Machine-learning estimates, not calculations

| Formula | Symmetry | System | Theory | Result |
|---|---|---|---|---|
| hafnon, HfSiO4 | - | 1NN complex of Zr substituting for Si with the Si_Hf substitutional defect | surrogate HSE06 | binding energy (positive if they attract) (between neutral defects) 0.84 eV |
| CaF2 | Fm-3m | Al at a site normally held by Ca in the first coordination shell of Ge substituting for Ca | ML-predicted HSE06 | binding energy of the complex formed via Al_Ca(-1) + Ge_Ca(-2) → Al_Ca–Ge_Ca(-3) 0.96 eV |
| α-quartz SiO2 | - | B on the Si sublattice as a nearest neighbour of Ba substituting for Si | ML-predicted HSE06 | binding energy of the neutral pair 2.52 eV |
| quartz-type GeO2 | - | Ca on Ge's site next to F on O's site | ML-HSE06 | Fermi-level-dependent binding energy at the conduction band's bottom 0.51 eV |
| zinc-blende GaAs | - | nearest-neighbor pair of an yttrium atom occupying a gallium site and silicon replacing an arsenic atom | ML-estimated HSE06 | reaction energy gain for Si_As(-1) + Y_Ga(0) + h⁺ → Si_As–Y_Ga(0) 0.13 eV |
| zinc-blende CdTe | - | Cl substituting for Te and interstitial Li side by side | ML-HSE06 | binding energy evaluated at the valence band's top -0.23 eV |
| wurtzite GaN | P63mc | C_N substitutional defect immediately neighbouring Nb on the Ga sublattice | ML-predicted HSE06 | binding energy (positive if they attract) (C_N(-1) + Nb_Ga(+2) → C_N–Nb_Ga(+1)) 1.5 eV |
| monoclinic ZrO2 | - | Al occupying one Zr site immediately neighbouring the Be_Zr substitutional defect | ML-predicted HSE06 | binding energy of the +2 complex 1.29 eV |
| monoclinic Ga2O3 | - | single Br atom replacing O adjacent to one C atom in place of a host O atom | ML-HSE06 | pair binding energy at total charge -1 1.28 eV |
| InGaZnO4 | P2/m | Li on the Ga sublattice directly beside Si on the Zn sublattice, an ordered alloy | ML-estimated HSE06 | binding energy (Fermi level at the valence band's top) 0.16 eV |
| wurtzite AlN | - | B on Al's site next to interstitial Cl | ML-HSE06 | complex binding energy, B_Al(0) + Cl_i(-1) → B_Al–Cl_i(-1) 1.1 eV |
| c-BN | - | Si occupying one B site as a nearest neighbour of the Ge-on-B substitution | surrogate HSE06 | binding energy (positive if they attract) (Ge_B(+1) + Si_B(+1) → Ge_B–Si_B(+2)) -0.87 eV |
| hexagonal La2O3 | P-3m1 | complex of copper replacing a lanthanum atom and hafnium substituting for lanthanum | surrogate HSE06 | neutral-state association energy 3.93 eV |
| rutile TiO2 | - | Ga_Ti-N_O pair | ML-HSE06 | fixed-charge binding energy for Ga_Ti(-1) + N_O(+7) → Ga_Ti–N_O(+6) 0.75 eV |
| zinc-blende BAs | - | Sr substituting for B beside Al in place of one B atom | ML-predicted HSE06 | binding energy with the Fermi level at the valence band's top 0.21 eV |
| 4H-SiC | P63mc | Ga on C's site next to O on C's site | ML-predicted HSE06 | binding energy, neutral complex from neutral partners 2.32 eV |